Surrogate-model predictions

Within ML-estimated r2SCAN, N migration by the vacancy mechanism in HfO2 (P21/c) (monoclinic, on O's site, paired with a vacancy of O, charge -1) is found to have a migration barrier of 3.09 eV.
V<sub>Si</sub>-mediated Co<sub>Si</sub> diffusion in SiC (carborundum) (P6<sub>3</sub>mc) (4H, charge state +2) was studied in ML-HSE06, where its migration barrier equals 5.17 eV.
Within ML-estimated r2SCAN, Pd<sub>i</sub> migration in Al<sub>2</sub>O<sub>3</sub> (aluminium oxide) (C2/m) (θ-phase, charge state +1) is found to have a migration barrier of 0.36 eV.